# Neural-network predictions for materials that may not exist (not first-principles results)

Calculations on AlCr$_2$VS$_6$ (space group R3, #146) with ML-r²SCAN yield a formation energy of -1.1 eV per atom. Calculations on HoHf$_4$CoS$_{10}$ (space group Imm2, #44) with ML-r²SCAN (remark: 4f levels left out) yield an estimated band gap of 0.3 eV. Calculations on the (131) face of Mn$_2$Rh (space group Cmcm, #63) with ML-r²SCAN yield an adsorption energy of CO by r2SCAN of -1.8 eV. Calculations on Y$_2$MgAg$_2$ (space group P4/mbm, #127) with ML-r²SCAN yield an estimated band gap of 0.0 eV. With ML-r²SCAN, we obtain for LaPdScSe$_3$ (space group P2$_1$/m, #11) a plasma frequency of 0.5 eV. With ML-r2SCAN+rVV10 with HSE06 band edges, we obtain for Ta(110) on LaOCl(001) (matlockite structure) an electron barrier of 1.4 eV. With ML-HSE, we obtain for amorphous Si22Ge7Se50S21 (remark: a learned potential made the glass) an estimated gap without tail states of 2.8 eV. Calculations on Sc6NbO (space group P1) with ML-r²SCAN yield an estimated band gap of 0.0 eV.